rhombohedral Fe$_{3}$ZnN in R-3m, #166, neutral $\mathrm{Vac_{N}}$ defect, N-rich regime
functional: ML-r2SCAN
energy of formation: 1.2 eV

tetragonal SnZr$_{3}$O$_{8}$ in I-42m, #121, $\mathrm{Vac_{O}}$ migration, ion charge: -2, path: the easiest
functional: ML-HSE06 on a learned potential's paths
activation energy for migration: 0.4 eV

monoclinic hafnium oxide in P2$_{1}$/c, #14, $\mathrm{B_{i}}$ defect, optimal growth conditions for forming the defect
functional: ML-r2SCAN with HSE06 band edges
remark: further charges may be stable
energy of defect formation with the Fermi level at the gap centre: 0.6 eV

monoclinic Pd$_{2}$PtW$_{4}$ in C2/m, #12
functional: ML-r2SCAN
K$_{0}$: 287 GPa

AlSb (110) covered by OsO$_{2}$
functional: ML-r2SCAN
interfacial energy σ: -4.3 J/m²

amorphous Si68Al32 oxynitride with 5% N
functional: ML-r2SCAN+rVV10
remark: a learned potential made the glass
elastic modulus: 87 GPa

hexagonal Hf$_{3}$Ti$_{4}$Zn$_{18}$CrPd$_{6}$(0001) in P-6m2, #187
functional: ML-r2SCAN
electron work function: 4.3 eV

rhombohedral trifluoride-type AlF$_{3}$ (10−10) covered by Sb (0001)
functional: ML-r2SCAN+rVV10 with HSE06 band edges
electron barrier height: 2.2 eV